# Output of a DFT surrogate (not simulated directly)

VNbSi in Pnma, #62 was studied in ML-r2SCAN meta-GGA, where its bulk over shear modulus equals 1.69.
Au$_2$Ti$_3$Ta$_{11}$C$_9$ in P$\bar{3}$m1, #164 was studied in ML-r2SCAN meta-GGA, where its bulk over shear modulus equals 1.89.